Machine-learning estimates, not calculations

Tl(0001) on Si-ended V3Si(111) (A15 structure) | estimated r2SCAN+rVV10 (remark: this method has passed no lab check, and failed one on pairs that react) | work of separation: 1.8 J/m²
I4/m Zr5Te4(110) on C2/c Nb2O5(001) | estimated r2SCAN+rVV10 (remark: this method failed a lab check: work of separation) | work of separation: 0.9 J/m²
Im-3m Mo(110) on Immm LiC(011) | estimated r2SCAN+rVV10 (remark: this method failed a lab check: work of separation) | work of separation: 2.1 J/m²
Ni2B(211)/K2PtS2(001) | estimated r2SCAN+rVV10 (remark: this method failed a lab check: work of separation) | work of separation: 0.7 J/m²
F-43m CuI(100) on Pnnm FeSe2(101) | estimated r2SCAN+rVV10 | work of separation: 0.5 J/m²
NdHg(111)/Ru(0001) | estimated r2SCAN+rVV10 | work of separation: 3.1 J/m²
trigonal GeO2(10-10)/MgAl2C2(0001) | estimated r2SCAN+rVV10 | work of separation: 2.5 J/m²
Pnma ZrPtGe(101) on P-31m BaSb2O6(10-11) | estimated r2SCAN+rVV10 (remark: this method failed a lab check: work of separation) | work of separation: 2.4 J/m²
HgIn(11-20)/Ni3Sn4(100) | estimated r2SCAN+rVV10 | work of separation: 2.1 J/m²
BiOCl(001)/Ba3In2O6(001) | estimated r2SCAN+rVV10 | work of separation: 0.3 J/m²
Ag(100)/hexagonal Co(10-10) | estimated r2SCAN+rVV10 | work of separation: 2.5 J/m²
F-43m NiMnSb(100) on Fddd TiSi2(001) | estimated r2SCAN+rVV10 | work of separation: 3.3 J/m²
TmIn3(100)/Ir3Ge7(110) | estimated r2SCAN+rVV10 | work of separation: 2.4 J/m²
tetragonal BaTiO3(110)/NaCl(100) | estimated r2SCAN+rVV10 | work of separation: 0.5 J/m²
NbP(001)/InSb(100) | estimated r2SCAN+rVV10 (remark: this method failed a lab check: work of separation) | work of separation: 3 J/m²
MgAu(110)/InP(110) | estimated r2SCAN+rVV10 (remark: this method failed a lab check: work of separation) | work of separation: 1.3 J/m²
Mg3Nb6O11(11-20)/PbSe(110) | estimated r2SCAN+rVV10 | work of separation: 1.3 J/m²
Al(111)/LaCuOSe(101) | estimated r2SCAN+rVV10 (remark: this method failed a lab check: work of separation) | work of separation: 1.1 J/m²
LaRu2(100)/AlInAs2(001) [zincblende (100)] | estimated r2SCAN+rVV10 (remark: this method failed a lab check: work of separation) | work of separation: 2.2 J/m²
Ni(100)/Cr3Si(110) | estimated r2SCAN+rVV10 | work of separation: 4.9 J/m²
NaHF2(01-12)/Ca2SiO4(110) | estimated r2SCAN+rVV10 | work of separation: 0.7 J/m²
Pm-3m TbMg(100) on P4/nmm LaCuOS(001) | estimated r2SCAN+rVV10 (remark: this method failed a lab check: work of separation) | work of separation: 2.6 J/m²
Ir2Si(010)/Sr3BiN(110) | estimated r2SCAN+rVV10 (remark: this method failed a lab check: work of separation) | work of separation: 1.5 J/m²
HoTe(100)/CuCrO2(1-102) | estimated r2SCAN+rVV10 (remark: this method failed a lab check: work of separation) | work of separation: 1.3 J/m²
Ti5Si3(10-10)/TlCl(100) | estimated r2SCAN+rVV10 (remark: this method failed a lab check: work of separation) | work of separation: 1 J/m²
Fm-3m YP(100) on Pm-3m TaIr3(100) | estimated r2SCAN+rVV10 | work of separation: 3.9 J/m²
V(110) on Mo2C(101) (ζ-Fe2N structure) | estimated r2SCAN+rVV10 (remark: this method has passed no lab check, and failed one on pairs that react) | work of separation: 5.1 J/m²
Y5Si3(10-10)/NbB2(10-11) | estimated r2SCAN+rVV10 | work of separation: 3.2 J/m²
Fm-3m NiSi2(110) on Ia-3 Dy2O3(110) | estimated r2SCAN+rVV10 (remark: this method failed a lab check: work of separation) | work of separation: 1.4 J/m²
Pna21 ZnCl2(100) on R-3m CaUO4(01-12) | estimated r2SCAN+rVV10 | work of separation: 0.8 J/m²
WB(001)/IrGe4(10-10) | estimated r2SCAN+rVV10 | work of separation: 2.6 J/m²
4H SiC(0001)B/Na3Sb(0001) | estimated r2SCAN+rVV10 | work of separation: 1.4 J/m²